Machine-learning estimates, not calculations

NbSe2(0001) deposited on Cs(100) by ML-estimated r2SCAN+rVV10 -> W_sep 1.22 J/m2
Y(0001) coating on calcite-type CaCO3(10−14) by ML-estimated r2SCAN+rVV10 (remark: this method failed a lab check: a work of adhesion's change between two substrates) -> W_sep 1 J/m2
P6/mmm AlB2(10-11) on Pnma PdGe(111) by ML-estimated r2SCAN+rVV10 -> W_sep 2.18 J/m2
TaB(010) deposited on HoTe(100) by ML-estimated r2SCAN+rVV10 -> W_sep 2.57 J/m2
Nb3Ge(111) deposited on Bi2Ru2O7(111) by ML-estimated r2SCAN+rVV10 -> W_sep 3.89 J/m2
InBO3(10-11) deposited on Ca3VN3(100) by ML-estimated r2SCAN+rVV10 -> W_sep 2.14 J/m2
Ta2Si(112) deposited on VTc(110) by ML-estimated r2SCAN+rVV10 -> W_sep 4.75 J/m2
Re(10-11) deposited on Ag2BaS2(0001) by ML-estimated r2SCAN+rVV10 (remark: this method failed a lab check: work of separation) -> W_sep 1.96 J/m2